# Approximate values from a learned model

Within ML-r2SCAN, Nb2V6Cu4Mo3Ir (space group P4/mmm) is found to have an incompressibility of 206 GPa.

Within an ML model of a dielectric-dependent hybrid+SOC, β-Al0.5In0.5GaO3/β-Al1.25In0.5Ga0.25O3 on β-Al0.25Ga1.75O3(001) (remark: this method failed a lab check) is found to have a hole barrier from β-Al0.5In0.5GaO3 into β-Al1.25In0.5Ga0.25O3 of 0.34 eV.

Within ML-r2SCAN, Mo2OS3 (space group P-1) is found to have an ion-clamped dielectric constant (r²SCAN) of 10.7.

Er on Sr's site in Sr6Sb2AsP (space group P21/c) was studied in ML-r2SCAN+rVV10 with HSE06 band edges (remark: further charges may be stable; 4f levels left out), where its (+1/0) defect level above the top of the valence band equals 1.53 eV.

Within ML-r2SCAN, GaPd2SbZr2 (space group I-42d) is found to have a me* of 0.67 mₑ.

Within ML-r2SCAN+D3, a-Ga34As17S49 (at.%) (remark: a learned potential made the glass) is found to have an E_form of -0.52 eV/atom.

KCeCoF6 (space group P-31c) was studied in ML-r2SCAN+U and HSE06, where its ε∞ equals 2.05.

Within ML-r2SCAN+rVV10, the (010) surface of AlCrSe3 (space group Cmc21) is found to have an ionization potential (IP) of 5.95 eV.